Estimated by a model fitted to DFT

surrogate r²SCAN+rVV10 run on cubic Ge(100) on cubic Mg2Sn(110) finished: interface separation energy = 1.49 J m⁻²
surrogate r²SCAN+rVV10 run on cubic MgAl2O4(100) on cubic CaF2(110) finished: interface separation energy = 1.54 J m⁻²
surrogate r²SCAN+rVV10 run on F-43m BeS(111)A on P63mc PbI2(0001) finished: interface separation energy = 0.25 J m⁻²
surrogate r²SCAN+rVV10 run on cubic ZrN(100) on rhombohedral SmSI(0001) (remark: this method failed a lab check: work of separation) finished: interface separation energy = 0.63 J m⁻²
surrogate r²SCAN+rVV10 run on cubic YSe(100) on hexagonal Hf5Ge3(10-10) finished: interface separation energy = 1.99 J m⁻²
surrogate r²SCAN+rVV10 run on cubic Pd16S7(110) on cubic PbTe(110) (remark: this method failed a lab check: work of separation) finished: interface separation energy = 1.58 J m⁻²
surrogate r²SCAN+rVV10 run on Fd-3m ZrW2(110) on P63/mmc Dy(10-10) finished: interface separation energy = 3.72 J m⁻²
surrogate r²SCAN+rVV10 run on monoclinic Al2O3(100) on cubic MgS(100) finished: interface separation energy = 0.35 J m⁻²
surrogate r²SCAN+rVV10 run on cubic TiC(100) on cubic ZrMo2(110) finished: interface separation energy = 3.6 J m⁻²
surrogate r²SCAN+rVV10 run on cubic Laves phase ZrW2(111) on MAX-phase Ti2AlN(0001) finished: interface separation energy = 5.3 J m⁻²
surrogate r²SCAN+rVV10 run on hexagonal Hf5Ge3(10-10) on α-CdP2(100) (remark: this method failed a lab check: work of separation) finished: interface separation energy = 2.03 J m⁻²
surrogate r²SCAN+rVV10 run on Ti(0001)–ZrO2(210) (polar orthorhombic hafnia structure) interface (remark: this method failed a lab check: a work of adhesion's change between two substrates) finished: work of interfacial separation per unit area = 2.51 J m⁻²
surrogate r²SCAN+rVV10 run on R-3m GaGeTe(0001) on F-43m SiGe(110) finished: interface separation energy = 0.3 J m⁻²
surrogate r²SCAN+rVV10 run on P6322 Ni3N(10-11) on Pnma IrGe(011) finished: interface separation energy = 3.75 J m⁻²
surrogate r²SCAN+rVV10 run on hexagonal TaSi2(0001) on cubic CdS(110) (remark: this method failed a lab check: work of separation) finished: interface separation energy = 1.36 J m⁻²
surrogate r²SCAN+rVV10 run on cubic NaBr(100) on orthorhombic SiSe2(010) finished: interface separation energy = 0.23 J m⁻²
surrogate r²SCAN+rVV10 run on cubic NbC(100) on MAX-phase Ti2AlN(10-10) finished: interface separation energy = 1.72 J m⁻²
surrogate r²SCAN+rVV10 run on orthorhombic HfSi(210) on trirutile MgSb2O6(001) (remark: this method failed a lab check: work of separation) finished: interface separation energy = 3.43 J m⁻²
surrogate r²SCAN+rVV10 run on α-Ti3AlC2(0001) on hexagonal YGa2(10-11) finished: interface separation energy = 3.14 J m⁻²
surrogate r²SCAN+rVV10 run on Pm-3m RuAl(100) on Fd-3m Bi2Ru2O7(111) finished: interface separation energy = 3.19 J m⁻²
surrogate r²SCAN+rVV10 run on cubic Co2MnSi(111) on orthorhombic ZrTe5(010) finished: interface separation energy = 1.86 J m⁻²
surrogate r²SCAN+rVV10 run on Pd(001) on Ga2O3(11−20) (corundum structure) (remark: this method failed a lab check: a work of adhesion's change between two substrates) finished: work of interfacial separation per unit area = 1.36 J m⁻²
surrogate r²SCAN+rVV10 run on rhombohedral Bi3Se4(0001) on MAX-phase Ti2GaN(0001) finished: interface separation energy = 3.52 J m⁻²
surrogate r²SCAN+rVV10 run on R-3 Mo3Te4(10-11) on Fm-3m CsH(100) (remark: this method failed a lab check: work of separation) finished: interface separation energy = 0.46 J m⁻²
surrogate r²SCAN+rVV10 run on P-62m TaN(11-20) on P63/mmc Tc(0001) finished: interface separation energy = 3.48 J m⁻²
surrogate r²SCAN+rVV10 run on zircon-type HfSiO4(100) on orthorhombic Ca3SiO(110) finished: interface separation energy = 1.09 J m⁻²
surrogate r²SCAN+rVV10 run on TiAl(101) on Ni2Si(100) (Co2Si structure) (remark: this method has passed no lab check, and failed one on pairs that react) finished: work of interfacial separation per unit area = 3.71 J m⁻²
surrogate r²SCAN+rVV10 run on P63/mmc Zr3Al3C5(0001) on P63/mmc Be(10-10) finished: interface separation energy = 2.63 J m⁻²
surrogate r²SCAN+rVV10 run on Mo(110)–Al-terminated V2AlC(0001) (211 MAX type) interface (remark: this method has passed no lab check, and failed one on pairs that react) finished: work of interfacial separation per unit area = 4.54 J m⁻²
surrogate r²SCAN+rVV10 run on hexagonal Hf(10-10) on cubic PbTe(100) (remark: this method failed a lab check: work of separation) finished: interface separation energy = 2.23 J m⁻²
surrogate r²SCAN+rVV10 run on cubic Ir(110) on cubic LiBr(100) (remark: this method failed a lab check: work of separation) finished: interface separation energy = 0.99 J m⁻²
surrogate r²SCAN+rVV10 run on tetragonal MoO2(101) on hexagonal Pd2Si(11-21) finished: interface separation energy = 2.1 J m⁻²